Estimated by a model fitted to DFT

1. HfO2 (Pca21), Se on O's site next to a vacancy of O: ML-estimated HSE06 association energy for Se_O⁺⁶ + Va_O⁺² → (Se_O-Va_O)⁺⁸ (positive means attraction) -1.28 eV